Predictions of a model fitted to DFT for possibly hypothetical materials (not calculations)

LaYPd4Al2 intermetallic (space group I4/mmm); ML-r2SCAN; shear modulus 35.2 GPa
Li5TaO6 (lithium tantalum oxide) (space group C2/m); ML-r2SCAN; shear modulus 59 GPa
SrLaPt2In4 intermetallic (space group Amm2); ML-r2SCAN; shear modulus 30.2 GPa
Ti2RuGe (titanium ruthenium germanide) (space group Fm-3m); ML-r2SCAN; shear modulus 33.5 GPa
Li2RhCu intermetallic (space group F-43m); ML-r2SCAN; shear modulus 30.7 GPa
Sn5Ni3 (space group Im-3m); ML-r2SCAN; shear modulus 32.2 GPa
KVO3 (potassium vanadium oxide) (space group P21/c); ML-r2SCAN; shear modulus 12.4 GPa
Ga3ScAs4 (gallium scandium arsenide) (space group P-43m); ML-r2SCAN; shear modulus 28.4 GPa
Sr3Ga4Sn4 (space group Immm); ML-r2SCAN; shear modulus 16.2 GPa
HfZr3Nb3 intermetallic (space group P21/m); ML-r2SCAN; shear modulus 30.2 GPa
Cu(BrO3)2 (space group Pa-3); ML-r2SCAN+U; shear modulus 17.7 GPa
Y2Ni3Sn intermetallic (space group P63/mmc); ML-r2SCAN; shear modulus 50 GPa
Al5Mo4Cr (space group P4/mmm); ML-r2SCAN; shear modulus 77 GPa
KCaRhH6 (potassium calcium rhodium hydride) (space group F-43m); ML-r2SCAN; shear modulus 25.7 GPa
Sc3Ti3O5 (scandium titanium oxide) (space group R3m); ML-r2SCAN; shear modulus 102 GPa
Ni2MnBTe4 (space group I-42m); ML-r2SCAN+rVV10; shear modulus 19.8 GPa
Sc6PtCu26Al3 intermetallic (space group P-4m2); ML-r2SCAN; shear modulus 47.4 GPa
Ca4Cr2Ga6Ag2Sn (space group R3m); ML-r2SCAN; shear modulus 35.5 GPa
Bi30MoSbSe40S8 (space group P1); ML-r2SCAN+rVV10; shear modulus 15.5 GPa
BaSrCu2Ni10H2O15 (space group P21/m); ML-r2SCAN+U; shear modulus 69 GPa
Ba2SnTe4 (barium tin telluride) (space group Ama2); ML-r2SCAN+rVV10; shear modulus 11.1 GPa
PbBi2O4 (lead bismuth oxide) (space group P21); ML-r2SCAN; shear modulus 16.0 GPa
BaCo4Ru2O9 (barium cobalt ruthenium oxide) (space group P-1); ML-r2SCAN+U; shear modulus 50 GPa
Y2UO6 (space group P42/mnm); ML-r2SCAN; shear modulus 58 GPa
Sr4Zn3 intermetallic (space group C2221); ML-r2SCAN; shear modulus 11.4 GPa
NdLu7V8Rh16 intermetallic (space group Pmm2); ML-r2SCAN; shear modulus 59 GPa
Y6CoS5 (space group C2/m); ML-r2SCAN; shear modulus 52 GPa
HfTi5N5 (hafnium titanium nitride) (space group C2/m); ML-r2SCAN; shear modulus 150 GPa
Ti3IrNiIn3 intermetallic (space group P-6); ML-r2SCAN; shear modulus 65 GPa
MgBr2·H2O (space group Pnma); ML-r2SCAN+U+rVV10; shear modulus 10.5 GPa
Tl2WSe6 (thallium tungsten selenide) (space group P2/c); ML-r2SCAN; shear modulus 7.4 GPa
Ni3ZnGa2 (space group P6/mmm); ML-r2SCAN; shear modulus 74 GPa